Machine-learning estimates, not calculations

Task: estimate the ML-estimated HSE06 hybrid DFT result for Cd_i diffusion in zinc-blende GaP (#216) (doubly positive).
Answer: migration barrier 0.72 eV

Q: What does ML-predicted r2SCAN meta-GGA give for Ga migration by the interstitial mechanism in ZnSe (F-43m) (zinc-blende, charge +1)?
A: The migration barrier is 0.99 eV.

Task: estimate the surrogate r2SCAN meta-GGA result for P_i diffusion in bulk 2H-WS2 (#194) (singly negative).
Answer: migration barrier 1.04 eV

Q: What does ML-r2SCAN meta-GGA give for vacancy-mediated hafnium diffusion on the gallium sublattice in zinc-blende GaSb (#216) (singly positive)?
A: The migration barrier is 1.91 eV.

Q: What does ML-HSE06 hybrid DFT give for Co migration by the interstitial mechanism in CaF2 (Fm-3m) (fluorite-type, charge 0)?
A: The migration barrier is 0.97 eV.

Task: estimate the ML-HSE06 hybrid DFT result for interstitial vanadium diffusion in β-Ga2O3 (#12) (doubly positive).
Answer: migration barrier 0.9 eV

Q: What does estimated r2SCAN meta-GGA give for Au migration by the vacancy mechanism in Ir (Fm-3m) (fcc, on Ir's site, paired with a vacancy of Ir)?
A: The migration barrier is 2.46 eV.

Q: What does ML-HSE06 hybrid DFT give for Re migration by the interstitial mechanism in SnO (P4/nmm) (tetragonal, charge +2)?
A: The migration barrier is 1.25 eV.

Q: What does surrogate r2SCAN meta-GGA give for vanadium migration by the interstitial mechanism in SiGe (F-43m) (ordered zinc-blende, charge +2)?
A: The migration barrier is 1.47 eV.

Task: estimate the ML-r2SCAN meta-GGA result for vacancy-mediated tellurium diffusion on the oxygen sublattice in zircon-type ZrSiO4 (#141) (net charge 0).
Answer: migration barrier 4.28 eV

Q: What does ML-estimated HSE06 hybrid DFT give for I_i diffusion in orthorhombic YF3 (#62) (triply positive)?
A: The migration barrier is 1.65 eV.

Task: estimate the ML-predicted r2SCAN meta-GGA result for P migration by the interstitial mechanism in ZnTe (F-43m) (zinc-blende, charge +1).
Answer: migration barrier 0.53 eV

Task: estimate the ML-predicted HSE06 hybrid DFT result for O_i diffusion in diamond-cubic C (#227) (net charge 0).
Answer: migration barrier 3.69 eV

Q: What does surrogate HSE06 hybrid DFT give for Ru_i diffusion in monoclinic HfO2 (#14) (doubly positive)?
A: The migration barrier is 3.77 eV.

Q: What does surrogate r2SCAN meta-GGA give for Cr_i diffusion in hexagonal BN (#194) (triply positive)?
A: The migration barrier is 0.91 eV.

Task: estimate the surrogate HSE06 hybrid DFT result for Bi migration by the interstitial mechanism in Ge (Fd-3m) (diamond-cubic, charge +1).
Answer: migration barrier 1.25 eV

Q: What does ML-predicted HSE06 hybrid DFT give for N migration by the interstitial mechanism in LaAlO3 (R-3c) (rhombohedral, charge +5)?
A: The migration barrier is 2.26 eV.

Q: What does estimated HSE06 hybrid DFT give for Pt_i diffusion in ordered zinc-blende InGaAs2 (#115) (doubly positive)?
A: The migration barrier is 0.73 eV.

Task: estimate the ML-estimated r2SCAN meta-GGA result for Co_i diffusion in tetragonal ZrO2 (#137) (singly positive).
Answer: migration barrier 2.03 eV

Task: estimate the estimated r2SCAN meta-GGA result for Au_i diffusion in rutile TiO2 (#136) (singly negative).
Answer: migration barrier 1.19 eV

Q: What does ML-predicted r2SCAN meta-GGA give for vanadium migration by the interstitial mechanism in Y2O3 (Ia-3) (bixbyite, charge 0)?
A: The migration barrier is 1.71 eV.

Q: What does estimated r2SCAN meta-GGA give for vacancy-mediated carbon diffusion on the cobalt sublattice in hcp Co (#194)?
A: The migration barrier is 0.81 eV.

Q: What does ML-predicted r2SCAN meta-GGA give for interstitial vanadium diffusion in β-Si3N4 (#176) (net charge 0)?
A: The migration barrier is 0.77 eV.

Task: estimate the ML-estimated r2SCAN meta-GGA result for interstitial vanadium diffusion in wurtzite ZnO (#186) (net charge +5).
Answer: migration barrier 1.68 eV